Surrogate-model predictions

ML-predicted HSE06 predicts that diffusing Au interstitials with charge +2 in HfSiO4 (zircon-type) has a migration energy of 0.66 eV.
surrogate HSE06 predicts that Cu substituting for Ti next to a Ni atom at an interstitial site in tetragonal SrTiO3 in I4/mcm (remark: shallow levels aren't counted) has a transition level for -1/-2 relative to the VBM of 2.07 eV.
ML-HSE06 predicts that the first-neighbour pair formed by one Zn atom in an interstitial position and Ga on the Zn sublattice in wurtzite ZnO has a pair binding energy for a Fermi level at the valence band's top of -1.06 eV.
ML-predicted HSE06 gives one S atom in place of a host Ge atom and one P atom in place of a host Ge atom on neighbouring sites in diamond-cubic Ge in Fd-3m a binding energy of the +1 complex of 0.92 eV.
ML-predicted HSE06 gives Li on Al's site next to Te on N's site in wurtzite AlN a stabilization energy of the pair in Li_Al(-2) + Te_N(+1) → Li_Al–Te_N(-1) of 2.24 eV.
surrogate HSE06 gives As on the Si sublattice adjacent to a single Ge atom replacing Si in diamond cubic Si in Fd-3m a charge-conserving binding energy for As_Si(+1) + Ge_Si(0) → As_Si–Ge_Si(+1) of -0.01 eV.
ML-r2SCAN predicts that I substituting O and migrating via a O vacancy in charge state +1 in SiO2 (α-quartz) has a migration barrier of 4.79 eV.
ML-predicted HSE06 gives a N_O substitution paired with a Ta atom occupying a Ga site in β-Ga2O3 a reaction energy gain for N_O(-1) + Ta_Ga(+1) → N_O–Ta_Ga(0) of 0.62 eV.
ML-estimated HSE06 predicts that Al on Sc's site next to interstitial C in cubic Sc2O3 has a binding energy (positive if they attract) (Al_Sc(0) + C_i(-2) → Al_Sc–C_i(-2)) of 0.66 eV.
ML-predicted HSE06 predicts that Zr_Zn bound to a nearest-neighbour Zn vacancy with charge 0 in ZnTe (zinc-blende) has a kinetic barrier to long-range diffusion of 1.52 eV.
ML-estimated HSE06 predicts that a complex of a vacant Hf site and a Na atom at an interstitial site in monoclinic HfO2 in P21/c (remark: shallow levels aren't counted) has a (-1/-3) level measured from the valence band maximum of 1.82 eV.
surrogate HSE06 gives Fe at an interstitial site and interstitial Na on neighbouring sites in zinc-blende GaAs a binding energy (positive if they attract) (between neutral defects) of 0.13 eV.